TaMo2ReS8 (#8) by ML-HSE06 -> predicted bandgap energy 1.13 eV
Ba$_3$Zr$_2$S$_7$ (C2/m) by ML-HSE06 -> predicted bandgap energy 1.39 eV
Cs$_7$W$_4$Br$_8$NCl$_{14}$ (Cc) by ML-HSE06 -> predicted bandgap energy 1.32 eV
Ba$_4$Be$_2$SbAs$_3$ (Pmmn) by ML-DD-RSH-CAM with spin-orbit coupling -> predicted bandgap energy 0.72 eV
Na$_{12}$Li$_4$Al$_4$GeTe$_{12}$ (I23) by ML-HSE06 -> predicted bandgap energy 2.46 eV
Na$_2$MnLaBr$_6$ (P1) by ML-HSE06 -> predicted bandgap energy 3.94 eV
K$_2$PuBr$_6$ (C2/m) by ML-HSE06 -> predicted bandgap energy 2.11 eV
Ca$_{16}$La$_7$ScAg$_8$Se$_{32}$ (P2$_1$) by ML-HSE06 -> predicted bandgap energy 2.41 eV
ordered CdSb$_{0.25}$P$_{0.75}$ (P2$_1$) by ML-HSE06 -> predicted bandgap energy 0.89 eV
ordered Ge$_{1.5}$Si$_{0.5}$Te$_3$ (R$\bar{3}$) by ML-HSE06 -> predicted bandgap energy 1.33 eV
Ca$_2$AsPO$_7$ (Cm) by ML-HSE06 -> predicted bandgap energy 6.24 eV
In(BH$_3$)$_2$Cl$_3$ (C2/m) by ML-HSE06 -> predicted bandgap energy 4.85 eV
La$_2$TbAgS$_5$ (Cmc2$_1$) by ML-HSE06 (remark: 4f levels left out) -> predicted bandgap energy 1.38 eV
Mn$_7$Nb$_3$Si$_3$N$_{11}$ (Pmma) by ML-HSE06 -> predicted bandgap energy 0.00 eV
Mn$_3$FeAs$_2$P$_4$ (I$\bar{4}$) by ML-HSE06 -> predicted bandgap energy 0.00 eV
Ba2LaGaTe5 (Cmc21) by ML-HSE06 -> predicted bandgap energy 1.04 eV